Predictions of a model fitted to DFT for materials that may not exist

BaMg$_3$C$_4$O$_{12}$ (R32), vacant oxygen site; ML-HSE (remark: further charges may be stable); (0/1-) CTL below the CBM 1.21 eV
HfAg$_2$F$_6$ (Immm); ML-r2SCAN shifted to the HSE06 gap; 589 nm birefringence 0.0122